Machine-learning estimates, not calculations

- tetragonal VNi$_3$(001)/rhombohedral Al$_2$O$_3$(01$\bar{1}$2) junction: surrogate r²SCAN+rVV10 (remark: this method failed a lab check: work of separation) W$_{sep}$ 2.87 J m-2
- rhombohedral MoB$_2$(01$\bar{1}$2)/rhombohedral Pt$_2$Te$_3$(0001) junction: surrogate r²SCAN+rVV10 W$_{sep}$ 1.45 J m-2
- Cu$_3$Au(111) in contact with N-terminated MoN(11$\bar{2}$0): surrogate r²SCAN+rVV10 (remark: this method has passed no lab check, and failed one on pairs that react) W$_{sep}$ 1.69 J m-2
- bcc Na(110)/cubic LaTe(100) junction: surrogate r²SCAN+rVV10 W$_{sep}$ 0.43 J m-2
- orthorhombic NiSi(001)/tetragonal Ta$_2$B(101) junction: surrogate r²SCAN+rVV10 W$_{sep}$ 4.58 J m-2
- orthorhombic YSi(010)/monoclinic TaAs$_2$(20$\bar{1}$) junction: surrogate r²SCAN+rVV10 W$_{sep}$ 2.3 J m-2
- triclinic Nb$_2$Se$_9$(010)/hexagonal InN(11$\bar{2}$0) junction: surrogate r²SCAN+rVV10 W$_{sep}$ 1.01 J m-2
- fcc Pd(110)/orthorhombic LaInO$_3$(100) junction: surrogate r²SCAN+rVV10 (remark: this method failed a lab check: work of separation) W$_{sep}$ 1.62 J m-2
- P-3m1 Ag2F(01-11) on Pmn21 Cu2CdSiS4(010): surrogate r²SCAN+rVV10 (remark: this method failed a lab check: work of separation) W$_{sep}$ 0.73 J m-2
- P42/mnm MoO2(001) on Pm-3m FeNi3(100): surrogate r²SCAN+rVV10 W$_{sep}$ 3.13 J m-2
- B2 HoMg(110)/hexagonal HfB$_2$(10$\bar{1}$1) junction: surrogate r²SCAN+rVV10 W$_{sep}$ 2.85 J m-2
- hexagonal AlN(11$\bar{2}$0)/tetragonal Ba$_3$SiO$_5$(001) junction: surrogate r²SCAN+rVV10 W$_{sep}$ 1.34 J m-2